## TiSi/AlGaSb$_{2}$(110) metal-semiconductor junction
ML-DFT-r2SCAN results
interfacial energy: 1.20 J/m2

## RuB$_{2}$/InAs(001) metal-semiconductor junction
ML-DFT-r2SCAN results
interfacial energy: 1.54 J/m2

## Hf$_{4}$CuSi$_{4}$/InGaAs$_{2}$(001) metal-semiconductor junction
ML-DFT-r2SCAN results
interfacial energy: 0.47 J/m2

## LaOs2 on SiGe(001)
ML-DFT-r2SCAN results
interfacial energy: -0.87 J/m2